Learned estimates of DFT results for materials that may not exist

BeCN₂ in I4̄2d, Al dopant on a Be site (AlBe); ML-DD-RSH-CAM (remark: further charges may be stable); (0/+) thermodynamic transition level above the valence band edge 4.9 eV
Ba₃AgTeO₆Cl (201) surface in P2₁/m, from the bulk band edges; ML-HSE06; E_vac − E_VBM 4.6 eV
amorphous 51.4P₂O₅·18.3Al₂O₃·13.8Nb₂O₅·16.5SiO₂; ML-r²SCAN with HSE06's shift (remark: a learned potential made the glass; this method failed a lab check); estimated E_Tauc 4.6 eV
Y18Si2Sb4P9Se3 in P-1; ML-r²SCAN; bare plasma frequency ωpl 2.9 eV
HfPd₂Al₅ (001) surface in I4/mmm; ML-r²SCAN; E_surf 1.7 J m⁻²
Ba3ScInSe6 in R-3c; ML-HSE06; ion-clamped dielectric constant 6.2
K₆CaCl₈ in Fm3̄m; ML-HSE06; estimated VBM–CBM gap 6.7 eV
MgZrSnO4 in Pnma; ML-r²SCAN (remark: without LO-TO splitting); highest Γ-point phonon frequency 724 cm-1
GeSiB₅ in P1̄, at 300 K; ML-r²SCAN; lattice contribution to thermal conductivity in the isotopically pure limit 58 W/mK
TiO2-terminated BaTiO₃(001) (cubic perovskite structure)–Pt(111) interface; ML-r²SCAN+rVV10 with HSE06 band edges; electron injection barrier 0.5 eV
AgAuF₄ in Fddd; ML-G0W0 with spin-orbit coupling; estimated VBM–CBM gap 3.7 eV
Al4N in Cmce; ML-r²SCAN; formation energy per atom -0.4 eV per atom
Ca6Mg2SbRhSe11 in P-1; ML-r²SCAN; hole mass 1.8 m0
Ti₂Ga₂N in R3̄m; ML-r²SCAN; room-temperature resistivity 33 μΩ cm
monolayer BiOI on Sc(0001); ML-r²SCAN+rVV10; work of adhesion W_adh for rigid separation 1.2 J m⁻²
K₂Zn₄Mn₂C₄O₁₅ in Imm2; ML-r²SCAN+U and HSE06; ion-clamped dielectric constant 2.7